Estimates from a network trained on simulations for real and hypothetical materials (not first-principles results).

Rb2SnCl6 [Fm-3m], at 300 K
functional: ML-r2SCAN+rVV10
monoisotopic lattice thermal conductivity: 0.64 W m-1 K-1

a-Te₀.₇₄Bi₀.₂₆Ox
functional: ML-r2SCAN with HSE06's shift
remark: a learned potential made the glass; this method failed a lab check
predicted Tauc gap energy ET: 3.57 eV